A machine-learned model estimated all of the following values to approximate the stated functional; they are not calculations or measurements. Some random noise has been added.

Estimated r2SCAN meta-GGA predicts the interface segregation energy for an interface between Y5Ge3 and Si (111) containing Se on a host lattice site (remark: an idealized interface) to be about -3.73 eV.
For substitutional Al placed at the Er3Si5-on-Si (110) interface (remark: an idealized interface), estimated r2SCAN meta-GGA gives the segregation energy (dopant energy at the best interface site minus that inside the semiconductor) as -0.8 eV.
Within the estimated r2SCAN meta-GGA approximation, the segregation energy (minimum dopant energy over interface sites minus its energy within the semiconductor) for a single Sn atom replacing Si at the interface of Mo3Ge on Si (110) (remark: an idealized interface) takes the value about -0.49 eV.
The estimated r2SCAN meta-GGA segregation energy (minimum dopant energy over interface sites minus its energy within the semiconductor) for P on a host lattice site at the buried interface of Ti3Cu4-covered SiGe (100) (remark: an idealized interface) is -1.8 eV.
The estimated r2SCAN meta-GGA value of the segregation energy (final minus initial energy as the dopant leaves the semiconductor interior for the best interface site) for a substitutional S atom located at the Si (100)/PdGe (MnP type) boundary (remark: an idealized interface) is -1.6 eV.
The estimated r2SCAN meta-GGA result for the interface segregation energy (referenced to the dopant inside the semiconductor, negative if the best interface site attracts it) of an interstitial Mo atom where PtGe2 meets Ge (111) (remark: an idealized interface) is -3.12 eV.
The estimated r2SCAN meta-GGA number for the best-site segregation energy (interface minus semiconductor interior) of N on a host lattice site at the interface between ZrNi3 (relaxed from COD 1523228) and Si (100) (remark: an idealized interface) is -2.5 eV.
Based on estimated r2SCAN meta-GGA, the bulk-to-interface transfer energy (dopant energy at the best interface site minus that in the semiconductor) for an extra Cr atom between lattice sites at the Si (110) face beneath a layer of Sn (remark: an idealized interface) is estimated at about -1.51 eV.
When the Ti2Ga3/Si (100) heterointerface hosting Sb at a site normally held by Si (remark: an idealized interface) is treated with estimated r2SCAN meta-GGA, the best-site segregation energy is about -0.80 eV.
For a system consisting of Cl at an interstitial site where CoSi2 meets Ge (110) (remark: an idealized interface), the estimated r2SCAN meta-GGA dopant segregation energy is -2.09 eV.
